LiMnSe2 (space group P-3m1) was studied in ML-r²SCAN, where its Drude plasma energy ħΩ_p equals 2.34 eV. Within ML-evGW0, MgH2Se2O8 (space group P21/c, monoclinic) is found to have a predicted band-gap energy of 8.07 eV. Within ML-r2SCAN+rVV10, P-3m1 Ta2C(01-11) on Pnma SrSnO3(010) (remark: this method failed a lab check) is found to have a work of interfacial separation of 3.19 J/m^2. Within ML-r²SCAN, Mg3Ga2N4 (space group C2/c, monoclinic) (remark: without LO-TO splitting) is found to have a highest phonon wavenumber at q = 0 (without LO–TO splitting) of 716 cm^-1. OPd2Zn6 (space group C2/m, monoclinic) was studied in ML-r²SCAN, where its ΔEf equals -0.54 eV per atom. Ra2PaAmO6 (space group Fm-3m, cubic) was studied in ML-r²SCAN, where its ε(0) equals 27.9. Within ML-r2SCAN+rVV10, hexagonal GaN (11-20) on Sr3GeO (100) (remark: this method failed a lab check) is found to have a work of interfacial separation of 1.29 J/m^2. Within ML-r2SCAN+rVV10, La6IrCl10 (space group P-1) is found to have a hole effective mass of 2.89 m0. Ba2AgPt3 (space group R-3m, rhombohedral) was studied in ML-r²SCAN, where its ΔEf equals -0.70 eV per atom. The (10-1) surface of LaWBO6 (space group P21) (from the bulk band edges) was studied in ML-HSE06, where its ionisation energy equals 8.75 eV. Cs3Rb4Ge4Au5 (space group Pmmm) was studied in ML-r2SCAN+rVV10, where its electron band mass equals 0.53 m0. Mg on Ga's site in InGaAlSb3 (space group Imm2) was studied in ML-HSE06 (remark: further charges may be stable), where its (−/0) thermodynamic transition level above the valence band edge equals 0.02 eV.